Learned estimates of DFT results for materials that may not exist

When Au5GaP (P4/mmm) is calculated with ML-r2SCAN, the absorption of a small sphere in water (400 to 700 nm) is 17.5 μm²/μm³.